Predictions of a model fitted to DFT for materials that may not exist

Compound  Space group  System  Functional  Remark  Result
(101)-oriented Hf3ScN4 surface  P4/nmm  -  ML-r²SCAN  -  surface energy σ 2.03 J m⁻²
(131)-oriented AgNTe2 surface  Cmmm  -  an ML model of the study of adsorption in HSE06 (starting from r2SCAN's structures)  -  hybrid-DFT (HSE06) adsorption energy for *H 0.22 eV
YH2(110) (Fm-3m) covered by CdTe(110) (F-43m)  -  -  ML-r2SCAN+rVV10  this method failed a lab check  work of separation (WoS) 1.10 J m⁻²
Lu2Ta2O7  Fd-3m  -  ML-r²SCAN  -  estimated energy band gap 0.00 eV
UPtMgO6  P312  -  ML-r²SCAN  -  estimated energy band gap 1.45 eV
(31-2)-oriented Ga2InN3 surface  Cc  -  an ML model of the study of adsorption in HSE06+D4 (starting from r2SCAN+rVV10's structures)  -  ΔE_S* (HSE06+D4) -0.58 eV
Ga8As7P  F-43m  300 K  ML-r2SCAN+rVV10  -  kL (no isotope scattering) 39 W/(m K)
a-Al0.7Ca0.3O1.35/1L WSe2  -  -  ML-r2SCAN with hybrid band edges  a learned potential made the glass; this method failed a lab check  conduction band offset of Al0.7Ca0.3O1.35 with respect to WSe2 2.20 eV
Bi2Zn2In3  Cmmm  -  ML-r2SCAN+rVV10  -  enthalpy of formation 0.10 eV per atom
Cu3Ti4Si2O15  P1  -  ML-HSE06  -  estimated energy band gap 3.55 eV
Tm2MnIr  P4/nmm  -  ML-r²SCAN  -  shear modulus of elasticity 45.6 GPa
Ni4ScP2  Cmmm  -  ML-PBEsol  -  K0 189 GPa